Li5Tl2S5 (space group P-1)
functional: ML-HSE06 hybrid DFT
estimated band gap: 1.70 eV